Estimated by a model fitted to DFT

Formula	Space group	Case	Functional	Remark	Result
InP	F-43m	0 state of diffusing Nb interstitials, zinc-blende	ML-estimated HSE06	-	migration barrier 1.32 eV
fluorite CeO2	-	nearest-neighbor pair of lanthanum in place of one cerium atom and a Ca_Ce substitution	ML-predicted HSE06	-	neutral complex dissociation energy 0.83 eV
wurtzite AlN	P63mc	Ni interstitial next to one Hf atom in place of a host Al atom	estimated HSE06	-	binding energy (positive if they attract) (Hf_Al(0) + Ni_i(0) → Hf_Al–Ni_i(0)) 0.77 eV
tetragonal SnO	-	Cl at a site normally held by O next to Ga at a site normally held by O	ML-predicted HSE06	shallow levels aren't counted	position of the +2/0 level above the VBM 0.29 eV
α-Al2O3	R-3c	nearest-neighbour pair of Na at a site normally held by Al and one O atom in an interstitial position	ML-predicted HSE06	shallow levels aren't counted	(-2/-4) level measured from the valence band maximum 4.96 eV
2H-WS2	P63/mmc	Al substituting for W next to substitutional Cl on the S sublattice	ML-estimated HSE06	-	energy released by the reaction Al_W(-2) + Cl_S(+1) → Al_W–Cl_S(-1) 1.63 eV
SiC	P63mc	interstitial Mn atom carrying total charge 0, 4H	estimated HSE06	-	energy barrier for diffusion (excluding formation) 2.46 eV
ZnSe	-	Hf_int^+1, zinc-blende	estimated r2SCAN	-	diffusion barrier 1.39 eV
β-Ga2O3	-	nearest-neighbour pair of Cu at a site normally held by Ga and the F_O substitutional defect	ML-predicted HSE06	shallow levels aren't counted	0/-1 ionization level above the VBM 2.39 eV
rock-salt MgO	-	complex of Li in place of one Mg atom and substitutional Nb on the Mg sublattice	ML-predicted HSE06	-	complex binding energy with E_F at the conduction band's bottom 0.12 eV
germanium	-	extra Li atom between lattice sites and the Li_i defect side by side	ML-estimated HSE06	-	binding energy of the neutral pair 0 eV
rhombohedral perovskite LaAlO3	-	vacant La site and Li substituting for La on neighbouring sites	ML-estimated HSE06	-	energy released by the reaction Li_La(+1) + v_La(0) → Li_La–v_La(+1) 1.34 eV
ZnS	-	interstitial Ga [-1], zinc-blende	ML-HSE06	-	migration enthalpy 0.98 eV
Sc2O3	-	Pt interstitial [+2], bixbyite	surrogate HSE06	-	kinetic barrier to long-range diffusion 1.89 eV
cuprite Cu2O	-	nearest-neighbour configuration of Al occupying one Cu site and B at a site normally held by Cu	ML-predicted HSE06	-	neutral binding energy 0.19 eV
BeO	P63mc	I atom at an interstitial site with charge 0, wurtzite	estimated r2SCAN	-	migration barrier 1.64 eV
rutile TiO2	P42/mnm	Nb replacing a Ti atom paired with W substituting for Ti	ML-HSE06	-	association energy for Nb_Ti(0) + W_Ti(0) → Nb_Ti–W_Ti(0) 0.03 eV
monoclinic ZrO2	-	single Y atom replacing Zr and a single Zr vacancy side by side	ML-HSE06	-	E_B (neutral) 0.03 eV
wurtzite GaN	-	Lu on the Ga sublattice as a nearest neighbour of C at a site normally held by Ga	surrogate HSE06	-	binding energy (attraction positive) for C_Ga(+1) + Lu_Ga(0) + e⁻ → C_Ga–Lu_Ga(0) 0.7 eV
In2O3	Ia-3	interstitial Ta in charge state +3, bixbyite	estimated r2SCAN	-	long-range migration barrier 1.89 eV
silicon	-	1NN complex of Bi substituting for Si with a single F atom replacing Si	estimated HSE06	shallow levels aren't counted	energy of the 0/-1 transition above the valence band top 1.07 eV
α-quartz SiO2	P3221	Y_Si-Cu_i pair	estimated HSE06	-	energy lowering upon pairing, Y_Si(-1) + Cu_i(-1) → Y_Si–Cu_i(-2) -0.05 eV
monoclinic HfO2	P21/c	B on Hf's site next to interstitial Na	estimated HSE06	shallow levels aren't counted	+2/+1 ionization level above the VBM 0.36 eV
zinc-blende GaAs	F-43m	Te on the As sublattice adjacent to substitutional Li on the Ga site	ML-HSE06	-	binding energy (positive if they attract) (Li_Ga(-1) + Te_As(+1) → Li_Ga–Te_As(0)) 0.77 eV